ML-r²SCAN+U gives trigonal B2 Ni4 O25 S6 (P-3) (at 300 K) an isotopically pure lattice thermal conductivity of 2.71 W/(m·K).
ML-DFT-r2SCAN predicts that Ba6Y2Al4O15 (P2/c) has a static dielectric constant κ of 18.8.
ML-DFT-r2SCAN gives monoclinic Bi3 I1 O4 (C2/c) (at 300 K) an isotopically pure lattice thermal conductivity of 1.23 W/(m·K).
ML-DFT-r2SCAN predicts that U and Cu on each other's sites in triclinic Cu4 Se3 U1 (P1) (charge: 0) has an energy cost of swapping two nearby atoms of 2.31 eV.